Surrogate-model predictions

Bi atom at an interstitial site in the +3 charge state in 4H-SiC was studied in ML-r2SCAN, where its activation energy for migration equals 2.9 eV.

Migration of interstitial sulfur in WSe2 (space group P63/mmc) (bulk 2H, charge +2) was studied in ML-estimated HSE06, where its migration barrier equals 1.14 eV.